Surrogate-model predictions for known or invented materials (not first-principles results)

At the ML-DFT (r2SCAN) level, PTi2V in P4/mmm, No. 123 shows a shear modulus of 89 GPa.
According to ML-DFT (r2SCAN), CaPtAs2 in P2/m, No. 10 has a shear modulus of 35 GPa.
According to ML-DFT (r2SCAN), Cu2InGaS4 in I-42m, No. 121 has a shear modulus of 32 GPa.
According to ML-DFT (r2SCAN), Nb3Pd6S5 in Aem2, No. 39 has a shear modulus of 40 GPa.
According to ML-r2SCAN+rVV10, CoIn31Bi16Ge16 in C2, No. 5 has a shear modulus of 19 GPa.
At the ML-DFT (r2SCAN) level, Mg10Ti8N9 in P42/ncm, No. 138 shows a shear modulus of 75 GPa.
At the ML-DFT (r2SCAN) level, Ag4Sb9Ir6O9 in I23 shows a shear modulus of 45 GPa.
According to ML-DFT (r2SCAN), Ag6SnBi2 in P-62m, No. 189 has a shear modulus of 15 GPa.
According to ML-r2SCAN+rVV10, As2SnTeO2 in Cmc21, No. 36 has a shear modulus of 10 GPa.
According to ML-r2SCAN+rVV10, Sr12Sb2P3N3 in I4/mmm, No. 139 has a shear modulus of 35 GPa.
At the ML-DFT (r2SCAN) level, Hf4VSi3 in I4/mcm, No. 140 shows a shear modulus of 94 GPa.
According to ML-DFT (r2SCAN), Sc15C19 in P4/mnc, No. 128 has a shear modulus of 100 GPa.